Machine-learning estimates, not calculations

| crystal | method | remark | work of separation [J/m²] |
|---|---|---|---|
| Ti2O(10-10)/ε-GaSe(0001) interface | surrogate r²SCAN+rVV10 | this method failed a lab check: work of separation | 2.1 |
| TiAlN2(001) [rock salt (100)]/Ti2InN(10-10) interface | surrogate r²SCAN+rVV10 | - | 2.02 |
| Cmcm Pd3S(111) on R-3m NaN3(01-12) | surrogate r²SCAN+rVV10 | this method failed a lab check: work of separation | 0.67 |
| HfO2(001) [Pbca]/InTaO4(010) interface | surrogate r²SCAN+rVV10 | - | 2.43 |
| PtCoO2(01−12) (delafossite structure)/V(110) interface | surrogate r²SCAN+rVV10 | this method has passed no lab check, and failed one on pairs that react | 4.57 |
| Zr(10-11)/PtGeSe(010) interface | surrogate r²SCAN+rVV10 | this method failed a lab check: work of separation | 2.99 |
| Rh(001) on PbWO4(101) (scheelite structure) | surrogate r²SCAN+rVV10 | this method failed a lab check: a work of adhesion's change between two substrates | 1.05 |
| LiF(100)/CuGaSe2(110) interface | surrogate r²SCAN+rVV10 | - | 0.2 |
| TaSe3(001)/RuGe(110) interface | surrogate r²SCAN+rVV10 | this method failed a lab check: work of separation | 1.02 |
| LiPb(11-20)/CuAlS2(101) interface | surrogate r²SCAN+rVV10 | this method failed a lab check: work of separation | 0.84 |
| Fe2B(001)/Nb3Al2C(100) interface | surrogate r²SCAN+rVV10 | - | 4.33 |
| SrTl(110)/BaO(100) interface | surrogate r²SCAN+rVV10 | this method failed a lab check: work of separation | 0.67 |